Learned estimates of DFT results for possibly hypothetical materials

| formula | symmetry | theory | Drude plasma energy ħΩ_p [eV] |
|---|---|---|---|
| CoNi14As | Amm2 | ML-r²SCAN | 3.87 |
| rhombohedral MoNb4SSe9 | #160 | ML-r2SCAN+rVV10 | 1.40 |
| cubic Al4Cu3N2O2Y9 | #225 | ML-r²SCAN | 1.73 |
| orthorhombic AlCoSb2 | #51 | ML-r²SCAN | 3.46 |